Machine-learning estimates for known or invented materials

formula; space group; case; functional; remark; result
amorphous Nb25Se75; -; -; ML-r2SCAN+rVV10; a learned potential made the glass; density 4.6 g/cm³
InGa2Al; P4/mmm; (110) surface; ML-r2SCAN; -; work function 4.1 eV
CsNbB2O6; Pmn21; interstitial H; ML-HSE06; further charges may be stable; transition level above valence band (+1/0) 3.9 eV
FeS (iron sulfide); P4/nmm, tetragonal; at 300 K; ML-r2SCAN+rVV10; -; isotopically pure lattice thermal conductivity 10 W/(m K)
melt-quenched amorphous Te0.61Nb0.26Se0.13; -; -; ML-r2SCAN+rVV10; a learned potential made the glass; Young's modulus 27 GPa
SiO2-Ta2O5 glass (25 mol% Ta2O5, balance SiO2); -; -; ML-HSE06; a learned potential made the glass; predicted gap with tail states 5.2 eV
amorphous Si82Sc18 oxide; -; -; ML-r2SCAN+rVV10; a learned potential made the glass; formation energy -3.1 eV/atom
TiTe2/1L-GaTe; -; -; ML-r2SCAN+rVV10 with HSE06 band edges; this method failed a lab check; electron barrier 1.3 eV
amorphous Si78La17Ti5 oxynitride with 17% N; -; -; ML-r2SCAN; a learned potential made the glass; predicted gap with tail states 2.8 eV
(101)-oriented Zr2TiSi3O12 surface; I41/amd, tetragonal; from the bulk band edges; ML-HSE06; -; ionization potential 8.0 eV
Y dissolved in Ag at 800 K; -; -; ML-r2SCAN; -; free energy of segregation to grain boundaries -0.4 eV
(010)-oriented CTi3N surface; Pmn21, orthorhombic; -; an ML model of the study of adsorption in HSE06+D4 (starting from r2SCAN's structures); -; adsorption energy of N by HSE06+D4 -2.6 eV
Y0.5Bi0.5ScO3/Ba0.5Sr0.5Zr0.75Sn0.25O3 on SrTiO3(001); -; -; an ML model of a dielectric-dependent hybrid + SOC; this method failed a lab check; electron barrier from the first layer into the second 0.4 eV
intermetallic Ag6BiSn; Fm-3m, cubic; -; ML-r2SCAN; -; shear modulus 20 GPa
InAlP2 (001) covered by MgEr; -; -; ML-r2SCAN with HSE06 band edges; "this method failed a lab check; 4f levels left out"; electron barrier 0.8 eV
a-Pr0.6Sc0.4O1.5 on a Ga2AsSb substrate; -; -; ML-r2SCAN with hybrid band edges; "a learned potential made the glass; this method failed a lab check; 4f levels left out"; electron barrier 2.4 eV
CsMgGeO3(OH); P21, monoclinic; (101) face; ML-r2SCAN; -; surface energy 0.5 J/m²
BiTaTe4 (bismuth tantalum telluride); Pnna, orthorhombic; -; ML-r2SCAN; -; static dielectric constant 41
MgF2 (magnesium fluoride); Fmm2, orthorhombic; -; ML-HSE06+D3; -; predicted band gap 9.1 eV
trigonal SrGeTeO6 (11-20) on monoclinic HfO2 (11-1); -; -; ML-r2SCAN+rVV10; this method failed a lab check; work of separation 1.8 J/m²
amorphous Ge18Sn18F9Se55; -; -; ML-r2SCAN; a learned potential made the glass; static dielectric constant 18
CoSi2 (110)/1L-InSe; -; -; ML-r2SCAN+rVV10 with HSE06 band edges; this method failed a lab check; electron barrier 0.5 eV
SrLa4CuBiS9; P1, triclinic; -; ML-HSE06; -; electronic permittivity 6.9
crystalline TaGa–a-Al2O3 interface, with 2 O/nm² at the interface; -; -; ML-r2SCAN; "a learned potential made the glass; this method failed a lab check"; effective work function 4.3 eV
(10-13)-oriented intermetallic SrMgAu2Ga2 surface; P-3m1, trigonal; -; ML-r2SCAN; -; surface energy 0.9 J/m²
BiCl3 (bismuth chloride); R-3c, rhombohedral; -; ML-r2SCAN; -; predicted band gap 3.1 eV
Ca2ZnO3 (calcium zinc oxide); Pnma, orthorhombic; point defect La_Ca, in the growth that favours it most; ML-r2SCAN with HSE06 band edges; further charges may be stable; formation energy with Fermi level in mid gap -0.2 eV
TlZn2Cu2F7 (thallium zinc copper fluoride); Amm2, orthorhombic; -; ML-HSE06; -; predicted band gap 3.1 eV
ordered CdSe0.875Te0.125; F-43m, cubic; -; ML-HSE06; -; predicted band gap 1.4 eV
In0.25Ga0.75As/AlP on In0.25Ga0.75As(110); -; -; ML-HSE06 + SOC; this method failed a lab check; hole barrier from the first layer into the second 0.8 eV
amorphous Sc71Zr29 oxide; -; -; ML-r2SCAN with HSE06's shift; "a learned potential made the glass; this method failed a lab check"; predicted Tauc gap 5.3 eV
Sr6CeO8 (strontium cerium oxide); Fm-3m, cubic; -; ML-HSE06; without LO-TO splitting; highest zone-center phonon frequency 526 cm⁻¹